| formula | symmetry | system | theory | remark | result |
|---|---|---|---|---|---|
| LaMg2In2 | P4/nmm | (001) surface | ML-DFT (r2SCAN) | - | work function Φ 3.2 eV |
| Ga2SiSe4 | I222 | - | ML-r2SCAN+rVV10 | without LO-TO splitting | highest phonon wavenumber at q = 0 (without LO–TO splitting) 431 1/cm |
| amorphous Si-Al-Y-O-N (cation ratio Si:Al:Y = 67:26:7, N/(N+O) = 0.06) | - | - | ML-r2SCAN+rVV10 | a learned potential made the glass | formation energy per atom -2.9 eV per atom |
| SrNi6Se2 | Cmmm | - | ML-DFT (r2SCAN) | - | ΔHf -0.3 eV per atom |
| crystalline AuTc/a-HfO2 gate stack | - | - | ML-DFT (r2SCAN) | a learned potential made the glass; this method failed a lab check | effective work function (EWF) 4.6 eV |
| Zn7Cu7Ag2SbAu10 | I4mm | - | ML-DFT (r2SCAN) | - | estimated energy band gap 0.0 eV |
| HfFeRuGe | F-43m | - | ML-DFT (r2SCAN) | - | εs 52 |
| Pt2RhIn | I-4m2 | neutral Rh vacancy defect, Rh-rich conditions | ML-DFT (r2SCAN) | - | E_f 0.6 eV |
| La6Al18Zn2Ag3Rh | R3 | - | ML-DFT (r2SCAN) | - | estimated energy band gap 0.0 eV |
| Pt8Ge | I4/mmm | - | ML-r2SCAN, quasi-harmonic to first order | - | r2SCAN-calculated average linear thermal expansivity at T = 300 K 11 ppm/°C |
| ordered Ba0.75Ca0.25O | Pm-3m | - | ML-r2SCANh | - | ε∞ 3.7 |
| amorphous Ge–Si–S (9 at.% Ge, 9 at.% Si and 82 at.% S) | - | - | ML-hybrid DFT (HSE06) | a learned potential made the glass | estimated band gap Eg excluding band-tail states 3.3 eV |
| Ca2V2O7 | C2/m | Ge substitutional on vanadium, Δμ at the growth limit of lowest defect ΔHf | ML-r2SCAN with HSE06 band edges | further charges may be stable | formation energy with the Fermi level at midgap 1.2 eV |
| BaNi2SnSb | P4/nmm | - | ML-DFT (r2SCAN) | - | plasma energy ħω_p 4.0 eV |
| TiN(001)/MgWO4(010) (wolframite structure) | - | - | ML-r2SCAN+rVV10 with HSE06 band edges | - | electron Schottky barrier 0.3 eV |
| Ga2S3 | Imm2 | Nd substitutional on Ga, Δμ at the growth limit of lowest defect ΔHf | ML-r2SCAN with HSE06 band edges | further charges may be stable | formation energy with the Fermi level at midgap 1.5 eV |
| Zn2TeSe | R3 | (01-12) surface | ML-BEEF-vdW, on RPBE's structures | - | adsorption energy ΔE_O calculated with the BEEF-vdW functional 1.8 eV |
| AlHO | Pnma | - | ML-r2SCAN+rVV10 | - | ΔHf -1.8 eV per atom |
| Rb2YBiCl6 | R3 | - | ML-r2SCAN+rVV10 | - | ΔHf -2.1 eV per atom |
| crystalline WYN2 on amorphous Al2O3 with 2 O/nm² between them | - | - | ML-DFT (r2SCAN) | a learned potential made the glass; this method failed a lab check | effective work function (EWF) 3.6 eV |
| LaAu2ZnAl | I-4m2 | - | ML-DFT (r2SCAN) | - | estimated energy band gap 0.0 eV |
| amorphous gallium silicon germanium strontium oxide (Si/(Ga+Si+Ge+Sr) = 0.11, Ge/(Ga+Si+Ge+Sr) = 0.06, Sr/(Ga+Si+Ge+Sr) = 0.06) | - | - | ML-DFT (r2SCAN) | a learned potential made the glass | low-frequency dielectric constant 10 |
| MgNiGe3O8 | R-3m | - | ML-r2SCAN+U | - | estimated energy band gap 3.4 eV |
| CaCdS2 | R-3m | temperature: 300 K | ML-r2SCAN+rVV10 | - | isotopically pure lattice thermal conductivity 3 W/m-K |
| P213 ZrOS(100) on C2/m Al2O3(100) | - | - | ML-r2SCAN+rVV10 | this method failed a lab check | ideal work of separation (W_sep) 1.3 J m-2 |
| Sr8Au4CN3 | Fmmm | (012) surface | ML-DFT (r2SCAN) | - | surface energy γ 0.5 J m-2 |
| ZrTiSnC | P-3m1 | - | ML-DFT (r2SCAN) | - | compression modulus 139 GPa |
| CoSb/a-HfO2 gate stack | - | - | ML-DFT (r2SCAN) | a learned potential made the glass; this method failed a lab check | effective work function (EWF) 4.8 eV |
| single-layer SnO/1T-TaS2 interface | - | - | ML-r2SCAN+rVV10 with HSE06 band edges | this method failed a lab check | electron Schottky barrier 2.8 eV |
| Y2TiVBi2 | P3m1 | - | ML-DFT (r2SCAN) | - | elastic shear modulus 40 GPa |
| Sr2InSbO6 | Fm-3m | (110) surface | ML-DFT (r2SCAN) | - | VBM depth below vacuum 6.1 eV |
| KMgF3(100)/AgAlTe2(110) heterojunction | - | - | ML-r2SCAN+rVV10 with HSE06 band edges | - | valence band step from the substrate to the film -4.8 eV |